a-SiO2/(P,Tc)Ox/a-HfO2 (P:Tc = 75:25 in the interlayer); ML-r2SCAN meta-GGA (remark: a learned potential made the glass; this method failed a lab check; the HfO2 is largely crystalline); Vth change -0.459 V